# A fitted model's guesses for known or invented materials (not simulated directly)

formula; space group; system; functional; result
La4ZnCdO10; P-1, triclinic; -; ML-r²SCAN; hole mass 3.3 m_e
LaCoOS; Pnma, orthorhombic; carriers: holes; ML-HSE06 with spin-orbit coupling where it matters, averaged at 300 K, over all directions; mean hole mass in HSE06 3.12 mₑ
RbU2O6Br2; P-1, triclinic; -; ML-r²SCAN+rVV10; hole mass 3.3 m_e
Cu4RePt2O9; P4mm, tetragonal; -; ML-r²SCAN+U; hole mass 3.3 m_e
Ra4BiS2Br; I4/mmm; -; ML-r²SCAN+rVV10; hole mass 0.49 m_e
sodium metathioantimonite; R-3, rhombohedral; -; ML-r²SCAN; hole mass 1.39 m_e
Ba6Ac3Bi2SbO18; Cc, monoclinic; -; ML-r²SCAN; hole mass 5.7 m_e
Ra4Pr4Tc2SbPO11; Pm; -; ML-r²SCAN+rVV10; hole mass 1.19 m_e
FrAgSnF6; P312, trigonal; -; ML-r²SCAN; hole mass 42 m_e
BaLaInS4; P2_1/m, monoclinic; -; ML-r²SCAN+rVV10; hole mass 0.76 m_e
Na3MnTi2Se6; P-1, triclinic; -; ML-r²SCAN; hole mass 2.60 m_e
AlGaAg4B2S8; Ima2, orthorhombic; -; ML-r²SCAN; hole mass 1.40 m_e